# Predictions of a model fitted to DFT for known or invented materials (not simulated directly)

We ran ML-r2SCAN+rVV10 on KCaAcBr6 in P-31c and found that its energy separation ΔE to the next valence band is 0.000 eV.

When Ba7Al4As9 in P4122 is calculated with ML-r2SCAN+rVV10, the density-of-states mass of conduction electrons is 3.7 mₑ.

We ran ML-r2SCAN + spin-orbit coupling on Sr(H₂TeO₄)₂(HTeO₄)₂ in P1̄, triclinic and found that its valence-band spin splitting is 0.00 meV.

We ran ML-r2SCAN + spin-orbit coupling on InRhSe₃ in P2₁/m, monoclinic and found that its conduction-band spin-splitting coefficient α is 0.0000 eV Å.

When Y₂Pd₄Ga₅ in Fmmm, orthorhombic is calculated with ML-r2SCAN, the interband ε_2 at 3 eV is 11.3.

When Mg₃Al₂Ga₄Se₁₂ in I4̄, tetragonal (temperature: 300 K) is calculated with ML-r2SCAN+rVV10, the frequency below which phonons contribute 50% of κ_L is 35.0 cm^-1.

We ran ML-r2SCAN on GeSeS in C2 and found that its volume is 27.2 Å³ per atom.

We ran ML-r2SCAN on ScPtAuRu in F4̄3m, cubic and found that its Q_LSP (−ε′/ε″) at 633 nm is 0.22.

When Mg₂Zr₄Sb₃Au₉ in P1, triclinic is calculated with ML-r2SCAN, the ω_p,min is 2.05 eV.

When Tl4HgI6 in Pca21 is calculated with ML-r2SCAN+rVV10, the m*_DOS,h is 1.82 mₑ.

When Cs₂RbTl₃I₆ in C2/m, monoclinic is calculated with ML-r2SCAN+rVV10, the volumetric mass density is 5.04 g/cm3.

When BaScCr₄ in F4̄3m, cubic is calculated with ML-r2SCAN, the Θ_D is 238 K.

We ran ML-r2SCAN+rVV10 and r2SCAN on Sr₂SiTe₂S₂ in P2₁/m, monoclinic and found that its mean energy of the longitudinal polar phonons is 20.1 meV.

When La₂SnO₅ in C2/c, monoclinic (temperature: 300 K) is calculated with ML-r2SCAN, the constant-volume volumetric heat capacity ρc_v is 2.18 MJ/(m³ K).

We ran ML-HSE06 on the (101) face of KCd₂Cl₅ in I4/mcm, tetragonal (from the bulk band edges) and found that its electron affinity (EA) is 3.56 eV.

We ran ML-r2SCAN+U on Ba₃Cu₄Bi₂Mo₂O₁₅ in I4̄2m, tetragonal and found that its mean sound velocity v_m is 2.78 km/s.